Estimates for ideal, clean interfaces

We ran ML-r²SCAN+rVV10 on a film of Fm-3m TaN(100) on P63/mmc TiSe(10-10) and found that its work of interfacial separation is 1.2 J/m2. When a film of P-3m1 Zr5Te6(11-20) on Fm-3m Ca(111) is calculated with ML-r²SCAN+rVV10, the work of interfacial separation is 1.5 J/m2. When a film of Fm-3m NdSb(100) on P4/mbm Nb3B2(110) is calculated with ML-r²SCAN+rVV10, the work of interfacial separation is 2.4 J/m2. We ran ML-r²SCAN+rVV10 on a film of Pnma Ni2Si(101) on Fm-3m Al(110) and found that its work of interfacial separation is 3.1 J/m2.